Machine-learning estimates, not calculations

Within ML-predicted r2SCAN+rVV10, hexagonal Pm(0001)/hexagonal Ru(0001) is found to have a work of separation of 3.88 J/m².